{"compound": "BaTl2Zn2Rh4O12", "space_group": "P-1", "system": "(001) surface", "method": "ML-r2SCAN+rVV10", "surface formation energy [J/m²]": 0.65}
{"compound": "Nb2MoIr", "space_group": "P4/mmm, no. 123", "method": "ML-r2SCAN", "predicted energy gap [eV]": 0.00}